Crystal & Symmetry & Case & Theory & E_vac − E_VBM [eV] \\
\hline
C12H9BrClN3O4 (010) surface & P-1 & from the bulk band edges & ML-HSE & 6.21 \\
In2GeTe4 & C2/m & (001) surface, from the bulk band edges & ML-HSE & 4.91 \\
LiPtF5 (010) surface & C2/c & from the bulk band edges & ML-HSE & 9.78 \\
ordered Hg0.5Zn0.5Se0.5S0.5 (11-20) surface & R3m & from the bulk band edges & ML-r2SCAN+rVV10 & 5.56 \\